All values below are estimates from a machine-learned model of what the named method would give, not calculations or measurements. Some random noise has been added.

If you need the relaxed adhesion energy (work per area to split the interface, minimized over which surface keeps the impurity) for an interface holding O at a dose of 8.0e14 cm^-2 between CoAl(110) and TiO2(101) (rutile structure) (remark: this method failed a lab check: a work of adhesion's change between two substrates), ML-estimated r2SCAN+rVV10 gives 1.2 J/m2.
The value we adopt for the ML-estimated r2SCAN+rVV10 work of separation (relaxed, with the impurity staying on whichever surface gives the lower energy) of the interface between Nb(110) and Nb2O5(111) (B-type pentoxide structure) containing 1.3e15 atoms/cm² of H (remark: this method failed a lab check: a work of adhesion's change between two substrates) is 1.09 J/m2.
Note on the interface between NiAl(110) and tungsten carbide-type MoC(10-10) containing H impurities at 8.2e14 cm⁻² (remark: this method has passed no lab check, and failed one on pairs that react): relaxed separation work (lower of the values for leaving the impurity on the film or on the substrate) with ML-estimated r2SCAN+rVV10 is 1.4 J/m².
Checked the ML-estimated r2SCAN relaxed work of separation for the Rh(111)/Ga2O3(010) (β-gallia structure) interface after the addition of N at 3.6 atoms per nm² (remark: not checked against measurements) and got 0.92 J/m².
The ML-estimated r2SCAN+rVV10 separation energy per unit area (after relaxation, impurity kept on the side that minimizes the energy) for the Rh(111)/ZrSiO4(100) (zircon structure) interface with C at a dose of 1.0e15 cm^-2 (remark: this method failed a lab check: a work of adhesion's change between two substrates) is 0.4 J/m2.
In ML-estimated r2SCAN, the relaxed work of separation (impurity left on the energetically preferred surface) associated with the Al3Sc(111)/TiSi2(111) (C49 structure) junction incorporating 2.9 atoms/nm² of N (remark: not checked against measurements) is about 1.9 J/m2.
ML-estimated r2SCAN+rVV10 puts the relaxed separation energy per unit area for Nb-ended 211 MAX-type Nb2AlC(0001) covered first with an amount of Ti equivalent to 0.38 ML and then with In(101) (remark: this method has passed no lab check, and failed one on pairs that react) at 3.5 J/m².
Result for the Sn(100)/BaO(001) (rock salt structure) junction incorporating Si at a dose of 1.1e15 cm^-2 (remark: this method failed a lab check: a work of adhesion's change between two substrates), ML-estimated r2SCAN+rVV10 level, interfacial work of separation (both surfaces relaxed, impurity retained by the one that binds it more strongly): about 1.0 J/m².
For the Rh(111)/Sr-ended SrHfO3(101) (orthorhombic perovskite structure) interface with 7.5e14 Cl atoms per square centimetre (remark: this method failed a lab check: a work of adhesion's change between two substrates), the relaxed separation work (lower of the values for leaving the impurity on the film or on the substrate) at the ML-estimated r2SCAN+rVV10 level of theory is 0.9 J/m².
The value we adopt for the ML-estimated r2SCAN relaxed work of adhesion of a film of Cd(0001) on B-ended NbB2(0001) (aluminium diboride structure) with 8.6e14 H atoms per square centimetre at the interface (remark: not checked against measurements) is 0.2 J/m².
Next is the Fe(110)/BaO-ended cubic perovskite-type BaSnO3(001) interface after the addition of Zr at 0.78 monolayer coverage (remark: not checked against measurements), where ML-estimated r2SCAN puts the relaxed film-substrate work of separation at 1.5 J/m².
Estimated impurity-modified work of separation for SnO2(110) (rutile structure) coated with Ag(001), with 12.8 atoms of O per square nanometre at the boundary (remark: not checked against measurements) (ML-estimated r2SCAN): 1.1 J/m².
Within the ML-estimated r2SCAN+rVV10 approximation, the interfacial work of separation (both surfaces relaxed, impurity retained by the one that binds it more strongly) for the interface between Ir(001) and bismite-type Bi2O3(010) containing H at 3.3 atoms per nm² (remark: this method failed a lab check: a work of adhesion's change between two substrates) takes the value about 1.3 J/m2.
